Crystal; Functional; Remark; Hole barrier from the first layer into the second [eV]
Mg0.25Zn0.75Se–Al0.1875Ga0.8125As0.375P0.625 heterointerface on Si0.75Ge0.25(001); ML-HSE06 + SOC; this method failed a lab check; -0.66
In0.75Ga0.25As/Ge on GaAs(001); ML-HSE06 + SOC; this method failed a lab check; -0.27
In0.375Al0.625As0.75P0.25–In0.6875Al0.1875Ga0.125As0.75Sb0.25 heterointerface on GaAs(001); ML-HSE06 + SOC; this method failed a lab check; -0.84
GaP0.0625As0.9375–Mg0.6875Hg0.3125S heterointerface on GaAs(001); ML-HSE06 + SOC; this method failed a lab check; 1.59
InSb/Al0.6875Ga0.3125As0.6875Sb0.3125 on Zn0.125Cd0.875Se(001); ML-HSE06 + SOC; this method failed a lab check; 0.90
AlSb0.625P0.375–Al0.5In0.5P heterointerface on GaSb(110); ML-HSE06 + SOC; this method failed a lab check; 0.44
Ga0.3125Al0.6875Sb–Al0.625Ga0.375As0.75Sb0.25 heterointerface on GaSb(001); ML-HSE06 + SOC; this method failed a lab check; 0.16
In0.125Ga0.875As0.5625Sb0.4375–Al0.75Ga0.25As0.625P0.375 heterointerface on InP(001); ML-HSE06 + SOC; this method failed a lab check; 0.72
GaAs–GaSb0.375As0.625 heterointerface on In0.5Al0.5P(110); ML-HSE06 + SOC; this method failed a lab check; -0.55
AlSb–Al0.5625In0.4375As heterointerface on InP(001); ML-HSE06 + SOC; this method failed a lab check; 0.76
Cd0.9375Hg0.0625S–Hg0.375Mg0.625S0.8125Te0.1875 heterointerface on InP(110); ML-HSE06 + SOC; this method failed a lab check; -0.38
AlSb0.9375As0.0625–Al0.4375Ga0.5625As0.5Sb0.5 heterointerface on GaSb(001); ML-HSE06 + SOC; this method failed a lab check; -0.15
Zn0.9375Mg0.0625Te/Zn0.1875Cd0.8125Se on GaSb(110); ML-HSE06 + SOC; this method failed a lab check; 0.75
InP0.375As0.625–In0.25Al0.75As0.75Sb0.25 heterointerface on In0.75Al0.25As(001); ML-HSE06 + SOC; this method failed a lab check; -0.07
Al0.1875In0.8125As–MgTe0.0625Se0.9375 heterointerface on ZnSe(001); ML-HSE06 + SOC; this method failed a lab check; 1.53
In0.25Al0.25Ga0.5As–Al0.25In0.75As heterointerface on InP(001); ML-HSE06 + SOC; this method failed a lab check; 0.02
Ga0.8125In0.1875Sb–InSb0.25As0.75 heterointerface on GaSb(001); ML-HSE06 + SOC; this method failed a lab check; 0.37
MgS–In0.6875Al0.3125As0.5625P0.4375 heterointerface on InP(110); ML-HSE06 + SOC; this method failed a lab check; -2.02
Ga0.0625In0.9375As–CdSe heterointerface on InP(001); ML-HSE06 + SOC; this method failed a lab check; 0.83
MgSe/In0.75Al0.25As0.875P0.125 on InAs0.5625P0.4375(110); ML-HSE06 + SOC; this method failed a lab check; -1.72
Ga0.625Al0.375P–GaP0.0625As0.9375 heterointerface on GaP(001); ML-HSE06 + SOC; this method failed a lab check; -0.91
AlAs–Ga0.0625Al0.9375N heterointerface on AlN(0001); ML-HSE06 + SOC; this method failed a lab check; 1.50
Ge0.75Si0.25–Ge0.125Si0.875 heterointerface on GaAs0.75P0.25(001); ML-HSE06 + SOC; this method failed a lab check; 0.40
Al0.75In0.25Sb–GaSb0.8125As0.1875 heterointerface on Ge(110); ML-HSE06 + SOC; this method failed a lab check; -0.04
CdS/AlAs0.8125P0.1875 on GaAs(001); ML-HSE06 + SOC; this method failed a lab check; -0.89
Si0.84375Ge0.15625/Si0.5Ge0.5 on Si0.875Sn0.125(001); ML-HSE06 + SOC; this method failed a lab check; -0.17
Si–Ge0.90625Si0.09375 heterointerface on Ge(110); ML-HSE06 + SOC; this method failed a lab check; -0.51
InP–Al0.25In0.75As heterointerface on In0.3125Ga0.6875As0.9375P0.0625(001); ML-HSE06 + SOC; this method failed a lab check; -0.42
In0.1875Al0.6875Ga0.125As–Al0.5In0.5P heterointerface on GaAs(001); ML-HSE06 + SOC; this method failed a lab check; 0.48
GaP0.375As0.625–Ga0.625Al0.375As heterointerface on InP(001); ML-HSE06 + SOC; this method failed a lab check; 0.15
ZnSe–ZnTe heterointerface on ZnTe(001); ML-HSE06 + SOC; this method failed a lab check; -0.55
Ga0.75In0.25As–AlAs0.3125P0.4375Sb0.25 heterointerface on GaAs(001); ML-HSE06 + SOC; this method failed a lab check; 0.35